# Output of a DFT surrogate

When hexagonal Cl12 K4 O1 Ti4 [P6₁, hexagonal] is calculated with ML-HSE06, the estimated min. direct gap is 2.23 eV.